Estimates, from a fitted model

Meanwhile, the ML-estimated IP of ZrS₁.₅₈Se₀.₄₂ (P-3m1) is 6.7 electron volts.